These calculated values have been blurred a little, so none is exact.

Approximate r2SCAN+rVV10 separation work for Fm-3m Co(100) on P63mc AlN(10-10) (remark: this method failed a lab check: work of separation): 2.57 J m-2.
Question: For Hf on Al's site next to Hf on Al's site in θ-Al2O3 (C2/m) (remark: the host may rearrange around Hf_Al–Hf_Al(-2)), what is the binding energy ($\mathrm{Hf_{Al}}^{-}$ + $\mathrm{Hf_{Al}}^{-}$ -> ($\mathrm{Hf_{Al}}$–$\mathrm{Hf_{Al}}$)$^{2-}$, positive = bound) in approximate HSE? Answer: about 0.8 eV.
Density functional theory with approximate r2SCAN+rVV10 with HSE06 band edges puts the valence-band offset (SnS minus TiNBr) for monolayer TiNBr stacked on monolayer SnS (remark: unreliable, as it has next to no gap; this method failed a lab check: barrier for holes) at about 0.9 eV.
With approximate HSE, the binding energy (Fermi level in the middle of the gap, positive = bound) for a vacancy of C next to a vacancy of C in 3C-SiC (F-43m) is -0.13 eV.
Estimated donor ionization energy (+/0) for a substitutional S dopant complexed with a substitutional In dopant (SGe–InGe) in diamond-cubic Ge (approximate HSE): 0.38 eV.
[approximate r²SCAN] The highest saddle-point energy for solute jumps for Pd migration by the vacancy mechanism in Ag (Fm-3m, fcc, on Ag's site, paired with a vacancy of Ag) is about 0.9 eV.
This section concerns the second variant of the Σ7(123) boundary in molybdenum with one carbon atom in interstice 1 and another substituting for the host atom at the crowded site, whose segregation energy per defect in approximate r2SCAN (VASP, on a learned potential's structure, cutoff ev: 450, mesh ang: 32, semicore: True) is -1.86 eV.
Within the approximate r2SCAN (VASP, relaxed) approximation, the energy change on segregation from the bulk for the Si/amorphous Pt$_{0.50}$Si$_{0.50}$ interface (sample 2) with P in place of Si at site 1 of layer 1 (neighboring atoms: 2 Pt and 2 Si) takes the value -0.79 eV.
With exchange and correlation described by approximate HSE, the conduction-band offset (In$_{0.25}$Ga$_{0.75}$N minus GaN) for the interface between In$_{0.25}$Ga$_{0.75}$N and the GaN(0001) substrate is about -0.7 eV.
Our approximate HSE estimate of the impurity energy at the interface relative to the Si interior for the GaP/Si(001) heterojunction with Te replacing an interfacial Si atom (1.69×10¹⁴ per cm²) is about -0.33 eV.
Modelling a N vacancy complexed with Y substituting for Al (VN–YAl) in wurtzite AlN (P6$_{3}$mc, No. 186) with approximate HSE, one finds that the binding energy (neutral defects, positive = bound) is about 1.9 eV.
The change in electron Schottky barrier height for P for Si in plane 3 (site 1, with 1 Ge and 3 Si as neighbours) at a contact of amorphous Ti0.50(Si,Ge)0.50 on Si0.5Ge0.5, wide sample 10, according to approximate HSE06 (Ansatz, unrelaxed), is about -0.42 eV.
With approximate HSE, the migration barrier within the (0 0 1) plane for Fe interstitial migration in AlN (P6$_{3}$mc, No. 186, wurtzite, neutral, unpaired electrons: 2) (remark: 2 of the search's elastic bands or relaxations gave no result, which could hide a lower path) is 0.82 eV.
Modelling the junction between Si$_{0.90625}$Ge$_{0.09375}$ and Si$_{0.125}$Ge$_{0.875}$ (substrate: Si(110)) with approximate HSE06+SOC, one finds that the conduction-band offset (Si$_{0.125}$Ge$_{0.875}$ minus Si$_{0.90625}$Ge$_{0.09375}$) is 0.19 eV.
The approximate HSE highest saddle-point energy for solute jumps for $\mathrm{V_{Ga}}$-mediated $\mathrm{Mg_{Ga}}$ diffusion in Ga$_{2}$O$_{3}$ (C2/m, No. 12, β-phase, -4 charge state) (remark: The guest and the vacancy have formal charges of one sign, so they may repel, and be kept together only by the definition) is 1.80 eV.
Turning to GaAs(001) covered by Ag (remark: this method failed a lab check: a barrier's change between two contacts on one III–V crystal; this method failed a lab check: a barrier's change between two nitrides or other such compounds on Si or Ge), the approximate r2SCAN with HSE06 band edges electron injection barrier amounts to 0.7 eV.
